Note: every value here is a machine-learned estimate of the named method's result; none was calculated or measured. Some random noise has been added.

Entry for the vacancy-centred Te3V cluster in Si-I after capturing interstitial Co: surrogate HSE trap binding energy (last interstitial only, all species neutral, positive if trapped) = about 1.7 eV.
The surrogate HSE result for the capture energy (drop in energy on adding one neutral interstitial to the neutral cluster) of diamond cubic Si (Fd-3m) containing one Ni atom in an interstitial position attached to the Ga2V cluster is 2.4 eV.
System: Fe substituting for Si adjacent to Ga substituting for Si in zinc-blende Si0.5Ge0.5 (long-range-ordered alloy); functional: surrogate HSE; binding energy (positive if they attract) (between neutral defects): 0.15 eV.
Here the pairing energy (positive if bound) for neutral pair from neutral constituents for a Zn_i-Ni_i pair in α-Ge is given by surrogate HSE as 1.1 eV.
Evaluating the complex binding energy for neutral pair from neutral constituents (positive if bound) for a defect pair of an interstitial W atom and Si-site H in zinc-blende Si<sub>0.5</sub>Ge<sub>0.5</sub> (F-43m, alloy with ordered site occupancy) with surrogate HSE gives 1.9 eV.
In the surrogate HSE description of the SnSb2V complex in diamond cubic Si (remark: all defects neutral), the total cluster binding energy is about 4.0 eV.
Method: surrogate HSE; property: binding energy of the added interstitial; structure: diamond-cubic Ge (Fd-3m) containing one H atom in an interstitial position attached to the vacancy-centred AlV cluster (remark: all defects neutral); value: 1.7 eV.
The table lists the surrogate HSE binding energy for neutral defects (positive means attraction) for the complex formed by a substitutional chromium impurity and a substitutional niobium impurity (Cr_Ge–Nb_Ge) in α-germanium as 1.69 eV.
Method: surrogate HSE; property: binding energy of the complex (positive means attraction) for neutral defects; structure: the Zr<sub>i</sub>–Co<sub>Si</sub> complex in zincblende SiGe (ordered alloy structure); value: 2.1 eV.
The table lists the surrogate HSE association energy for neutral pair from neutral constituents (positive = bound) for a single vacancy neighboring an interstitial Nb atom (V_Ge–Nb_i) in diamond-cubic Ge as 2.7 eV.
This section concerns a Zn_i-Nb_Si pair in silicon-I, whose binding energy (positive if they attract) (between neutral defects) in surrogate HSE is 3.5 eV.
For reference, the surrogate HSE attachment energy (one extra neutral interstitial joining a neutral cluster, positive if bound) for a complex of one vacancy and one Bi on adjoining lattice sites in silicon-I with the vanadium interstitial attached is 2.91 eV.
The short answer is that the surrogate HSE association energy (neutral pair from neutral constituents, energy cost of separating the pair) for a calcium–boron defect pair (Ca$_\text{Si}$–B$_\text{i}$) in diamond cubic Si is about 3.5 eV.
Q: What is the surrogate HSE pair binding energy (neutral pair from neutral constituents, positive means attraction) for the Pt–Sb complex (Pt_i–Sb_Ge) in zinc-blende SiGe (an ordered alloy)? A: about 0.75 eV.
For the binding energy (positive if they attract) (between neutral defects) for Bi on Ge's site next to Mn on Ge's site in diamond-cubic Ge (Fd-3m), the surrogate HSE value is about 1.2 eV.
